Estimates for ideal, clean interfaces

compound  theory  remark  work of separation [J m-2]
TiB(101) [Pnma]/ZnS(100) [F-43m] junction  ML-predicted r2SCAN+rVV10  this method failed a lab check: work of separation  2.88
Hf(0001) [P63/mmc]/SrTiO3(110) [Pm-3m] junction  ML-predicted r2SCAN+rVV10  this method failed a lab check: work of separation  2.88
Pm-3m PrHg(110) on Pnma CaSnO3(100)  ML-predicted r2SCAN+rVV10  this method failed a lab check: work of separation  2.27
ScB12(111) [Fm-3m]/LaRh2(111) [Fd-3m] junction  ML-predicted r2SCAN+rVV10  -  4.47
I4/mmm Y2BiO2(101) on Immm Nb3B4(001)  ML-predicted r2SCAN+rVV10  -  1.89
PdHg(101) [P4/mmm]/NbN(100) [Fm-3m] junction  ML-predicted r2SCAN+rVV10  -  1.67
TaP(001) [I41md]/Na(110) [Im-3m] junction  ML-predicted r2SCAN+rVV10  -  1.5
Pt(111) [Fm-3m]/Ba5Nb4O15(0001) [P-3m1] junction  ML-predicted r2SCAN+rVV10  this method failed a lab check: work of separation  0.78
TiSb2(101) [I4/mcm]/Li2S(110) [Fm-3m] junction  ML-predicted r2SCAN+rVV10  this method failed a lab check: work of separation  0.75
Co2Al9(001) [P21/c]/AgLaOS(102) [P4/nmm] junction  ML-predicted r2SCAN+rVV10  this method failed a lab check: work of separation  1.57
P21/c TaON(100) on Fm-3m NaF(100)  ML-predicted r2SCAN+rVV10  -  0.34
F-43m CdS(110) on C2/c LiTa3O8(110)  ML-predicted r2SCAN+rVV10  -  0.34
YGe3(010) [Cmcm]/Au(111) [Fm-3m] junction  ML-predicted r2SCAN+rVV10  -  2.68
Rh(001) in contact with TaC(001) (rock salt structure)  ML-predicted r2SCAN+rVV10  this method has passed no lab check, and failed one on pairs that react  4.05
I4/mmm K2MgH4(001) on Fm-3m MgO(100)  ML-predicted r2SCAN+rVV10  -  0.37
AgMg(110) in contact with MgF2(110) (rutile structure)  ML-predicted r2SCAN+rVV10  this method failed a lab check: a work of adhesion's change between two substrates  0.61
PrCd(110) [Pm-3m]/Fe3Al2Si4(021) [Cmcm] junction  ML-predicted r2SCAN+rVV10  -  2.63
NbSb2(20-1) [C2/m]/InSe(0001) [R3m] junction  ML-predicted r2SCAN+rVV10  this method failed a lab check: work of separation  0.26
Cu(001) on AlN(11−20) (wurtzite structure)  ML-predicted r2SCAN+rVV10  this method failed its lab check  1.86
P63/mmc Mg(0001) on Fd-3m MgAl2O4(110)  ML-predicted r2SCAN+rVV10  this method failed a lab check: work of separation  1.03
ZrSi2(021) [Cmcm]/Sb2Te2Se(0001) [R-3m] junction  ML-predicted r2SCAN+rVV10  this method failed a lab check: work of separation  0.48
Al(100) [Fm-3m]/CuAl2(101) [I4/mcm] junction  ML-predicted r2SCAN+rVV10  -  2.03
CrN(100) [Fm-3m]/InGaSb2(100) [P-4m2] [zincblende (110)] junction  ML-predicted r2SCAN+rVV10  -  0.71
MgPd(100) [Pm-3m]/MoO2(001) [P42/mnm] junction  ML-predicted r2SCAN+rVV10  -  2.1
GaSb(100) [F-43m]/Li3TaO4(001) [C2/c] junction  ML-predicted r2SCAN+rVV10  -  0.89
Hf(0001) [P63/mmc]/PtGe(001) [Pnma] junction  ML-predicted r2SCAN+rVV10  -  3.76
AlInP2(100) [P-4m2] [zincblende (110)]/PbBrF(001) [P4/nmm] junction  ML-predicted r2SCAN+rVV10  -  0.24
ScSi(010) [Cmcm]/CuAu3(110) [Pm-3m] junction  ML-predicted r2SCAN+rVV10  -  3.11
Zr(0001) on MgB2(10−11) (aluminium diboride structure)  ML-predicted r2SCAN+rVV10  this method has passed no lab check, and failed one on pairs that react  3.93
Ho(10-11) [P63/mmc]/Pt(111) [Fm-3m] junction  ML-predicted r2SCAN+rVV10  -  5
Ta2B(001) [I4/mcm]/Pt(110) [Fm-3m] junction  ML-predicted r2SCAN+rVV10  -  5.93
MnGa(001) [P4/mmm]/KLaS2(10-14) [R-3m] junction  ML-predicted r2SCAN+rVV10  this method failed a lab check: work of separation  0.97